Formula; Functional; Remark; Volumetric mass density [g cm⁻³]
(Al₂O₃)₀.₂₅(ZrO₂)₀.₄₆₂(SrO)₀.₂₈₇ glass; ML-r2SCAN+rVV10; a learned potential made the glass; 4.33
amorphous Si69Ba31 oxynitride with 15% N; ML-r2SCAN+rVV10; a learned potential made the glass; 3.65
amorphous S48B40P12 oxide; ML-r2SCAN+rVV10; a learned potential made the glass; 2.58
Hf₂₄Si₄₉Te₂₇ glass (at.%); ML-r2SCAN+rVV10; a learned potential made the glass; 6.42
Si₀.₉₆Ba₀.₀₄O₀.₇₈N₀.₇₈ glass; ML-r2SCAN+rVV10; a learned potential made the glass; 2.87
amorphous Ga57Ta14S8Se21; ML-r2SCAN+rVV10; a learned potential made the glass; 6.64
amorphous Sb68K21Al11 oxide; ML-r2SCAN+rVV10; a learned potential made the glass; 4.79
(Bi₂O₃)₀.₄₀₇(Ta₂O₅)₀.₃₀₁(HfO₂)₀.₂₃(Al₂O₃)₀.₀₆₂ glass; ML-r2SCAN+rVV10; a learned potential made the glass; 8.26
ZrO₂–GeO₂ glass (93 mol% ZrO₂, 7 mol% GeO₂); ML-r2SCAN+rVV10; a learned potential made the glass; 5.46
Ta₀.₆₅Si₀.₂Al₀.₁₅O₁.₄₂N₀.₅₅ glass; ML-r2SCAN+rVV10; a learned potential made the glass; 6.84
amorphous Co53Fe20B27; ML-DFT (r2SCAN); a learned potential made the glass; 7.91
glassy Zr₅₃Lu₃₀Si₁₇ (at.%); ML-DFT (r2SCAN); a learned potential made the glass; 8.02
amorphous Si81Y12Mg7 oxide; ML-r2SCAN+rVV10; a learned potential made the glass; 2.67
amorphous Si73Zr27 oxide; ML-r2SCAN+rVV10; a learned potential made the glass; 2.95
Si₀.₉₂Nb₀.₀₈O₀.₅₇N₀.₉₈ glass; ML-r2SCAN+rVV10; a learned potential made the glass; 3.10
glassy Fe₇₁W₁₃B₁₆ (at.%); ML-DFT (r2SCAN); a learned potential made the glass; 9.56
amorphous Hf50Al26Si24 oxide; ML-r2SCAN+rVV10; a learned potential made the glass; 6.29
(Al₂O₃)₀.₃₄₂(ZnO)₀.₄₀₃(SiO₂)₀.₂₅₅ glass; ML-r2SCAN+rVV10; a learned potential made the glass; 3.53
amorphous In26As22Lu36Se16; ML-r2SCAN+rVV10; a learned potential made the glass; 8.42
Sn₄₇Te₂Se₅₁ glass (at.%); ML-r2SCAN+rVV10; a learned potential made the glass; 5.40
glassy W₇₃Al₂₇ (at.%); ML-DFT (r2SCAN); a learned potential made the glass; 14.85
(ZnO)₀.₇₁(SnO₂)₀.₁₉₇(B₂O₃)₀.₀₉₃ glass; ML-r2SCAN+rVV10; a learned potential made the glass; 5.38
(B₂O₃)₀.₃₂₄(GeO₂)₀.₅₂₉(Nb₂O₅)₀.₁₄₇ glass; ML-r2SCAN+rVV10; a learned potential made the glass; 3.14
Mg₃₀Ga₃Sb₂₀Te₄₇ glass (at.%); ML-r2SCAN+rVV10; a learned potential made the glass; 4.95